Estimated by a model fitted to DFT

estimated r2SCAN+rVV10 run on I41/a BaMoO4(101) on P63/mmc MoS2(0001) finished: work of separation = 0.32 J m-2
estimated r2SCAN+rVV10 run on film of hexagonal Pd₂Ge(10-10) on bcc Mo(110) finished: work of separation = 4.11 J m-2
estimated r2SCAN+rVV10 run on film of cubic NiAl(110) on α-V₃S(110) finished: work of separation = 2.83 J m-2
estimated r2SCAN+rVV10 run on film of rhombohedral BaGeF₆(01-12) on trigonal GeO₂(10-11) finished: work of separation = 1.01 J m-2
estimated r2SCAN+rVV10 run on film of monoclinic Ni₅Ge₃(100) on body-centered tetragonal In(101) finished: work of separation = 2.4 J m-2
estimated r2SCAN+rVV10 run on film of hexagonal Zn(0001) on orthorhombic GeSe(001) (remark: this method failed a lab check: work of separation) finished: work of separation = 0.54 J m-2
estimated r2SCAN+rVV10 run on film of rhombohedral SrCN₂(01-12) on orthorhombic BaMgF₄(010) finished: work of separation = 0.98 J m-2
estimated r2SCAN+rVV10 run on film of tetragonal Nb₄N₅(100) on monoclinic CaTiSiO₅(100) (remark: this method failed a lab check: work of separation) finished: work of separation = 1.62 J m-2
estimated r2SCAN+rVV10 run on film of hexagonal WB₂(0001) on orthorhombic GeF₂(101) (remark: this method failed a lab check: work of separation) finished: work of separation = 1.61 J m-2
estimated r2SCAN+rVV10 run on film of C15 HfMo₂(110) on cubic RbI(110) (remark: this method failed a lab check: work of separation) finished: work of separation = 0.76 J m-2
estimated r2SCAN+rVV10 run on I4/mcm Fe2B(001) on P4132 Mo3Al2C(100) finished: work of separation = 4.5 J m-2
estimated r2SCAN+rVV10 run on film of hexagonal WC(10-11) on L10 NbIr(101) finished: work of separation = 4.48 J m-2
estimated r2SCAN+rVV10 run on film of hexagonal Zr(0001) on tetragonal Pt₃Ge(112) finished: work of separation = 4.96 J m-2
estimated r2SCAN+rVV10 run on film of orthorhombic Ir₂Si(001) on β′-TaRu(111) finished: work of separation = 5.56 J m-2
estimated r2SCAN+rVV10 run on Fm-3m Ir(100) on R-3m SrNiF6(10-10) (remark: this method failed a lab check: work of separation) finished: work of separation = 1.43 J m-2
estimated r2SCAN+rVV10 run on P63/mmc Zr2InN(0001) on P4/mmm SrNb4O6(001) finished: work of separation = 2.48 J m-2
estimated r2SCAN+rVV10 run on R-3 Ba2BiSbO6(11-20) on F-43m ZnTe(110) finished: work of separation = 0.62 J m-2
estimated r2SCAN+rVV10 run on Pnnm Ti2Se(110) on Im-3m Fe(111) finished: work of separation = 4.24 J m-2
estimated r2SCAN+rVV10 run on film of cubic CrN(100) on orthorhombic Sr₃Sn₂O₇(100) finished: work of separation = 1.22 J m-2
estimated r2SCAN+rVV10 run on film of tetragonal Y₂Ge₂O₇(001) on orthorhombic BaBr₂(100) finished: work of separation = 0.72 J m-2
estimated r2SCAN+rVV10 run on film of trigonal TiS₂(0001) on rhombohedral RbErO₂(0001) finished: work of separation = 0.47 J m-2
estimated r2SCAN+rVV10 run on Pt(001)–PbWO₄(001) interface (remark: this method failed a lab check: a work of adhesion's change between two substrates) finished: work of separation = 0.84 J m-2
estimated r2SCAN+rVV10 run on Tl(0001) on HfN(001) (rock salt structure) (remark: this method has passed no lab check, and failed one on pairs that react) finished: work of separation = 1.44 J m-2
estimated r2SCAN+rVV10 run on film of bcc Ta(110) on orthorhombic Nb₂C(100) finished: work of separation = 3.84 J m-2